Surrogate-model predictions

## AgI (100) grown on AlTaO₄ (010)
ML-predicted r2SCAN+rVV10 results
work of separation: 0.47 J/m²

## Pm-3m CsPbBr3(110) on P213 RuSi(110)
ML-predicted r2SCAN+rVV10 results
work of separation: 0.71 J/m²

## I4/m Ti5Se4(110) on P213 RuSi(100)
ML-predicted r2SCAN+rVV10 results
remark: this method failed a lab check: work of separation
work of separation: 2.02 J/m²

## LaCd (100) grown on SrNbO₃ (010)
ML-predicted r2SCAN+rVV10 results
work of separation: 3.06 J/m²

## WC (101̄0) grown on LiZn (100)
ML-predicted r2SCAN+rVV10 results
work of separation: 2.63 J/m²

## Fe₃C (010) grown on PtSi (101)
ML-predicted r2SCAN+rVV10 results
work of separation: 3.98 J/m²

## V₆Si₅ (011) grown on Ti₂GaN (101̄0)
ML-predicted r2SCAN+rVV10 results
work of separation: 2.19 J/m²

## Sb₂Te (0001) grown on K₂Se₃ (110)
ML-predicted r2SCAN+rVV10 results
remark: this method failed a lab check: work of separation
work of separation: 0.26 J/m²

## tetragonal MoO₂ (100) grown on Ac (100)
ML-predicted r2SCAN+rVV10 results
work of separation: 2.66 J/m²

## P4/mmm MnIr(112) on Cmcm YSi(010)
ML-predicted r2SCAN+rVV10 results
work of separation: 3.37 J/m²

## VN (100) grown on InN (112̄0)
ML-predicted r2SCAN+rVV10 results
remark: this method failed a lab check: work of separation
work of separation: 1.61 J/m²

## VRh₃ (110) grown on BaO (100)
ML-predicted r2SCAN+rVV10 results
remark: this method failed a lab check: work of separation
work of separation: 1.91 J/m²

## FePt (101) grown on AlInN₂ (010) [wurtzite (10-10)]
ML-predicted r2SCAN+rVV10 results
remark: this method failed a lab check: work of separation
work of separation: 1.77 J/m²

## Al (100) grown on TaO₂ (110)
ML-predicted r2SCAN+rVV10 results
work of separation: 1.76 J/m²

## Po (100) grown on ZrIr₃ (110)
ML-predicted r2SCAN+rVV10 results
work of separation: 2.92 J/m²

## Ir₃Si (001) grown on MgS (100)
ML-predicted r2SCAN+rVV10 results
remark: this method failed a lab check: work of separation
work of separation: 1.6 J/m²

## Na (110)/ReB₂ (112̄0)
ML-predicted r2SCAN+rVV10 results
remark: this method has passed no lab check, and failed one on pairs that react
work of separation: 1.83 J/m²

## Zr₅Si₃ (101̄0) grown on Ir (100)
ML-predicted r2SCAN+rVV10 results
work of separation: 6.15 J/m²

## R-3c Ni3C(10-14) on Im-3m Fe(110)
ML-predicted r2SCAN+rVV10 results
work of separation: 4.52 J/m²

## LaZn (111) grown on Ta₂N (0001)
ML-predicted r2SCAN+rVV10 results
work of separation: 3.19 J/m²

## Cu₃Al (100) grown on BaTe₃ (100)
ML-predicted r2SCAN+rVV10 results
remark: this method failed a lab check: work of separation
work of separation: 1.53 J/m²

## ZnSnO₃ (112̄0) grown on Te (101̄0)
ML-predicted r2SCAN+rVV10 results
work of separation: 0.39 J/m²

## Fe₃Al₂Si₄ (021) grown on WSi₂ (001)
ML-predicted r2SCAN+rVV10 results
work of separation: 3.23 J/m²

## Zr (0001)/WO₂ (100)
ML-predicted r2SCAN+rVV10 results
remark: this method has passed no lab check, and failed one on pairs that react
work of separation: 3.4 J/m²

## Bi₂MgO₆ (100) grown on AgTaF₆ (001)
ML-predicted r2SCAN+rVV10 results
work of separation: 0.73 J/m²

## Cr(110) on NaF(110) (rock salt structure)
ML-predicted r2SCAN+rVV10 results
remark: this method failed a lab check: a work of adhesion's change between two substrates
work of separation: 0.83 J/m²

## Ag (100) grown on InS (101)
ML-predicted r2SCAN+rVV10 results
remark: this method failed a lab check: work of separation
work of separation: 1.02 J/m²

## Ba₂PCl (101̄4) grown on MgTa₂O₆ (100)
ML-predicted r2SCAN+rVV10 results
work of separation: 1.18 J/m²

## Cmcm BaPd(010) on Fddd TiSi2(010)
ML-predicted r2SCAN+rVV10 results
work of separation: 1.66 J/m²

## Fm-3m Rh(111) on Fm-3m CaTe(100)
ML-predicted r2SCAN+rVV10 results
remark: this method failed a lab check: work of separation
work of separation: 1.6 J/m²

## YNiBi (100) grown on Li₂AgSb (100)
ML-predicted r2SCAN+rVV10 results
work of separation: 1.74 J/m²

## P4/mbm YB4(110) on R-3m GaGeTe(0001)
ML-predicted r2SCAN+rVV10 results
remark: this method failed a lab check: work of separation
work of separation: 0.98 J/m²